Surrogate-model predictions

cubic NdCd(100) covered by orthorhombic Ni$_3$B(011) by ML-estimated r²SCAN+rVV10 → W$_{sep}$ 4 J/m^2
Sr(001)/YPO$_4$(100) (zircon structure) by ML-estimated r²SCAN+rVV10 (remark: this method failed a lab check: a work of adhesion's change between two substrates) → W$_{sep}$ 0.8 J/m^2